Machine-learning estimates, not calculations

alpha-Al2O3, silver substituting for aluminum adjacent to copper in an interstitial position; ML-HSE06 hybrid DFT; association energy for E_F at the VBM (energy cost of separating the pair): -0.05 eV
monoclinic ZrO2, iodine substituting for oxygen adjacent to yttrium substituting for zirconium; ML-HSE06 hybrid DFT; association energy for neutral pair from neutral constituents (energy cost of separating the pair): 4.85 eV
4H-SiC, molybdenum substituting for carbon adjacent to a silicon monovacancy; surrogate HSE06 hybrid DFT; association energy for Mo_C⁺² + V_Si⁻¹ ⇌ (Mo_C–V_Si)⁺¹ (energy cost of separating the pair): 5.11 eV
monoclinic HfO2 (P21/c), Lu on Hf's site next to P on Hf's site; ML-estimated HSE06 hybrid DFT (remark: shallow levels aren't counted); (−2/−4) thermodynamic transition level below the conduction band edge: 0.4 eV